# Values estimated by a neural network for known or invented materials

Calculations on non-crystalline Zn$_{0.75}$W$_{0.2}$In$_{0.05}$O$_{1.42}$ with ML-r2SCAN+rVV10 (remark: a learned potential made the glass) yield a density of 6.1 g/cm³.

Calculations on non-crystalline Ge$_{0.29}$Sb$_{0.08}$Te$_{0.54}$Se$_{0.09}$ with ML-r2SCAN+rVV10 (remark: a learned potential made the glass) yield a density of 5.4 g/cm³.

Calculations on amorphous Si50Hf26La24 oxynitride with 67% N with ML-r2SCAN+rVV10 (remark: a learned potential made the glass) yield a density of 5.9 g/cm³.

Calculations on amorphous Pb28S46Se26 with ML-r2SCAN+rVV10 (remark: a learned potential made the glass) yield a density of 5.1 g/cm³.

Calculations on non-crystalline Sn$_{0.35}$Al$_{0.28}$Ga$_{0.19}$In$_{0.18}$O$_{1.68}$ with ML-r2SCAN+rVV10 (remark: a learned potential made the glass) yield a density of 5.7 g/cm³.

Calculations on non-crystalline Te$_{0.55}$Bi$_{0.36}$Hf$_{0.05}$Al$_{0.04}$O$_{1.8}$ with ML-r2SCAN+rVV10 (remark: a learned potential made the glass) yield a density of 6.7 g/cm³.

With ML-r2SCAN+rVV10, we obtain for non-crystalline Ge$_{0.52}$Ti$_{0.48}$O$_2$ (remark: a learned potential made the glass) a density of 3.8 g/cm³.

With ML-r2SCAN+rVV10, we obtain for amorphous Hf97Ta3 oxide (remark: a learned potential made the glass) a density of 9.5 g/cm³.

With ML-r2SCAN+rVV10, we obtain for amorphous Si67Ti29W4 oxynitride with 41% N (remark: a learned potential made the glass) a density of 3.3 g/cm³.

Calculations on amorphous Y34B30S20Bi16 oxide with ML-r2SCAN+rVV10 (remark: a learned potential made the glass) yield a density of 4.7 g/cm³.

Calculations on non-crystalline Ta$_{0.33}$Si$_{0.26}$Y$_{0.22}$Ge$_{0.19}$O$_{2.06}$ with ML-r2SCAN+rVV10 (remark: a learned potential made the glass) yield a density of 5.3 g/cm³.

Calculations on a-Ti$_{0.63}$Mo$_{0.2}$Si$_{0.17}$ with ML-r²SCAN (remark: a learned potential made the glass) yield a density of 5.6 g/cm³.

Calculations on a-Pt$_{0.6}$Ta$_{0.25}$Fe$_{0.15}$ with ML-r²SCAN (remark: a learned potential made the glass) yield a density of 15.3 g/cm³.

With ML-r2SCAN+rVV10, we obtain for non-crystalline Al$_{0.33}$Hf$_{0.29}$Ti$_{0.24}$Si$_{0.14}$O$_{1.84}$ (remark: a learned potential made the glass) a density of 5.3 g/cm³.

With ML-r2SCAN+rVV10, we obtain for non-crystalline Al$_{0.42}$La$_{0.32}$Si$_{0.13}$Mg$_{0.13}$O$_{1.5}$ (remark: a learned potential made the glass) a density of 4.3 g/cm³.

Calculations on non-crystalline Zn$_{0.82}$Ga$_{0.18}$O$_{1.09}$ with ML-r2SCAN+rVV10 (remark: a learned potential made the glass) yield a density of 5.4 g/cm³.

Calculations on a-W$_{0.68}$Ta$_{0.19}$La$_{0.13}$ with ML-r²SCAN (remark: a learned potential made the glass) yield a density of 15.0 g/cm³.

With ML-r2SCAN+rVV10, we obtain for amorphous P66Co34 oxide (remark: a learned potential made the glass) a density of 3.1 g/cm³.

Calculations on non-crystalline Ti$_{0.68}$Pb$_{0.32}$O$_{1.68}$ with ML-r2SCAN+rVV10 (remark: a learned potential made the glass) yield a density of 5.7 g/cm³.

Calculations on non-crystalline silicon germanium oxynitride (Ge/(Si+Ge) = 0.41, N/(N+O) = 0.11) with ML-r2SCAN+rVV10 (remark: a learned potential made the glass) yield a density of 3.0 g/cm³.

Calculations on amorphous Si36Sb9Te55 with ML-r2SCAN+rVV10 (remark: a learned potential made the glass) yield a density of 4.5 g/cm³.

Calculations on non-crystalline Ga$_{0.37}$As$_{0.17}$Te$_{0.46}$ with ML-r2SCAN+rVV10 (remark: a learned potential made the glass) yield a density of 5.3 g/cm³.

With ML-r2SCAN+rVV10, we obtain for non-crystalline Ti$_{0.53}$Ge$_{0.47}$O$_2$ (remark: a learned potential made the glass) a density of 3.9 g/cm³.

With ML-r2SCAN+rVV10, we obtain for non-crystalline Hf$_{0.79}$Ta$_{0.1}$Zr$_{0.06}$Si$_{0.05}$O$_{2.05}$ (remark: a learned potential made the glass) a density of 8.8 g/cm³.

Calculations on non-crystalline Zr$_{0.54}$Nb$_{0.34}$La$_{0.12}$O$_{2.11}$ with ML-r2SCAN+rVV10 (remark: a learned potential made the glass) yield a density of 5.3 g/cm³.

Calculations on amorphous Ti51Zr25La24 oxide with ML-r2SCAN+rVV10 (remark: a learned potential made the glass) yield a density of 5.0 g/cm³.

With ML-r2SCAN+rVV10, we obtain for non-crystalline hafnium aluminum oxynitride (Al/(Hf+Al) = 0.11, N/(N+O) = 0.41) (remark: a learned potential made the glass) a density of 9.5 g/cm³.

Calculations on amorphous P22Te31Se47 with ML-r2SCAN+rVV10 (remark: a learned potential made the glass) yield a density of 4.5 g/cm³.

With ML-r2SCAN+rVV10, we obtain for non-crystalline Ge$_{0.56}$Al$_{0.36}$La$_{0.08}$O$_{1.78}$ (remark: a learned potential made the glass) a density of 4.1 g/cm³.

With ML-r2SCAN+rVV10, we obtain for amorphous Zr36Hf32Pb25Ta7 oxide (remark: a learned potential made the glass) a density of 7.6 g/cm³.

Calculations on amorphous Ge8Si8La55Se29 with ML-r2SCAN+rVV10 (remark: a learned potential made the glass) yield a density of 6.0 g/cm³.

Calculations on non-crystalline Ge$_{0.36}$Sb$_{0.27}$Se$_{0.23}$S$_{0.14}$ with ML-r2SCAN+rVV10 (remark: a learned potential made the glass) yield a density of 4.9 g/cm³.